This document contains no calculations or measurements, only machine-learned estimates of what each named method would give. Some random noise has been added.

ML-hybrid DFT (HSE06) | the nearest-neighbour configuration of Ge substituting for Mo and Sn occupying one Mo site in 1L-MoS2 | neutral-pair binding energy (positive when the pair is more stable than its separate neutral parts) | 1.2 eV
Using ML-hybrid DFT (HSE06), we find that the binding energy Eb for neutral defects (> 0 is attractive) for substitutional Se on the N site neighboring substitutional Zn on the B site in h-boron nitride is 6.2 eV.
Property: defect-pair binding energy; system: an adsorbed Mo atom adjacent to Si at a site normally held by Te in 1L-MoTe2 (remark: all defects neutral); ML-hybrid DFT (HSE06) value: about 0.5 eV.
The ML-hybrid DFT (HSE06) data give the pairing energy (neutral pair from neutral constituents, energy released on pairing) for Bi on Mo's site next to interstitial Mn in 2H-MoS2 (P63/mmc) as 1.61 eV.
Result for P on Be's site next to Si on O's site in wurtzite BeO (P63mc), ML-hybrid DFT (HSE06) level, binding energy (positive if they attract) (between neutral defects): 5.14 eV.
This section concerns a vacancy of O next to interstitial Al in α-Al2O3 (R-3c), whose binding energy E_b (positive = bound) for neutral pair from neutral constituents in ML-hybrid DFT (HSE06) is 3.26 eV.
The entry for ruthenium in an interstitial position paired with carbon at the strontium position in antiferrodistortive strontium titanium oxide records the ML-hybrid DFT (HSE06) complex binding energy for neutral defects (positive if bound) as 3.71 eV.
